Estimates only: a machine-learned model predicted what each named method would give, and no value below is a calculation or measurement. Some random noise has been added.

If ML-predicted r2SCAN+rVV10 is used for V(110) on rhombohedral perovskite-type LaAlO3(11-20) with 4.9 atoms/nm² of N where the two meet (remark: this method failed a lab check: a work of adhesion's change between two substrates), the resulting relaxed work of adhesion is about 2.69 J/m2.
The value we adopt for the ML-predicted HSE06 binding energy (energy released when two neutral defects form a neutral pair) of the Zr-on-Si substitution with one F atom in place of a host Si atom as its nearest neighbour in SiGe is 2.19 eV.
Evaluating the interfacial segregation energy (energy at the preferred interface site, taking the semiconductor interior as zero) for Sn on the Si sublattice where HfZn2 meets Si(001) (remark: an idealized interface) with ML-predicted r2SCAN gives about -0.44 eV.
In the ML-predicted HSE06 description of the Au_i defect attached to the vacancy-dopant cluster CV in germanium, the attachment energy (one extra neutral interstitial joining a neutral cluster, positive if bound) is about 4.95 eV.
According to ML-predicted r2SCAN, the energy of segregation (dopant at the optimal interface site minus dopant in the semiconductor) for As substituting for Si at the interface that Si(111) forms with BaGe (relaxed from COD 2311050) (remark: an idealized interface) equals about -2.0 eV.
The ML-predicted HSE06 data give the pair binding energy (energy of the isolated neutral defects minus that of the neutral pair) for Zr at an interstitial site and substitutional Al on the Ti site on neighbouring sites in rutile TiO2 as 3.69 eV.
With the ML-predicted HSE06 functional, the neutral-pair binding energy (positive when the pair is more stable than its separate neutral parts) for Ag at a site normally held by Ge paired with In at a site normally held by Si at nearest-neighbour distance in SiGe works out to 0.5 eV.
Note on an interface holding C at 13.7 atoms per nm² between Co(0001) and Ta2O5(100) (B-type pentoxide structure) (remark: not checked against measurements): relaxed work of separation (impurity left on the energetically preferred surface) with ML-predicted r2SCAN is about 0.46 J/m².
ML-predicted r2SCAN+rVV10 puts the work of separation for Ta(110)/tetragonal zirconia-type ZrO2(001) with an amount of Zr equivalent to 0.90 ML between film and substrate (remark: this method failed a lab check: a work of adhesion's change between two substrates) at 3.01 J/m².
With the ML-predicted HSE06 functional, the binding energy (drop in energy from two distant neutral defects to one neutral pair) for the nearest-neighbour pair of one Fe atom in an interstitial position and one Y atom in place of a host Si atom in SiGe, ordered as zinc blende (the real alloy is random) works out to 2.04 eV.
Within ML-predicted r2SCAN, the segregation energy (negative when the best interface site is more stable than a site inside the semiconductor) for P substituting for Si at the SiGe(001) face beneath a layer of Gd (remark: an idealized interface) comes to -3.93 eV.
